formula & space group & method & surface energy [J m⁻²] \\
\hline
Sr$_3$GaO$_2$(1 0 0) & Pnma, #62 & ML-DFT-r2SCAN & 0.57 \\
ScNi(0 2 1) & Cmcm, #63 & ML-DFT-r2SCAN & 1.58 \\